ML-r²SCAN, from the Fermi surface predicts that Pr<sub>2</sub>Ge<sub>3</sub>SbPd<sub>4</sub> [C2/c] has a directionally averaged Drude plasma energy of 4.15 eV.

ML-r²SCAN gives Mg2InSi [P21/m] a bare plasma frequency ω<sub>pl</sub> of 4.99 eV.

ML-r²SCAN predicts that Cu<sub>5</sub>Bi intermetallic [Cmmm] has a bare plasma frequency ω<sub>pl</sub> of 6.62 eV.

ML-r²SCAN+rVV10 predicts that Hf8Mg2Sb2Te17 [Cccm] has a bare plasma frequency ω<sub>pl</sub> of 1.77 eV.